| Compound | Space group | Method | Result |
|---|---|---|---|
| Ga₄LaRh₂Zn | R3̄m, rhombohedral | ML-r2SCAN meta-GGA | ωp 4.63 eV |
| (Al₂O₃)₀.₃₆₃(SiO₂)₀.₅₁₉(Y₂O₃)₀.₁₁₉ glass | - | an ML model of a learned potential | ρ 3.04 g/cc |
| CuSe₃Tl | C2/c, monoclinic | ML-r2SCAN and r2SCAN+rVV10 | high-frequency relative permittivity 15.5 |
| Ba2TbNbO6 | I4/m | ML-HSE06 hybrid DFT | formation energy from the elements -3.22 eV atom⁻¹ |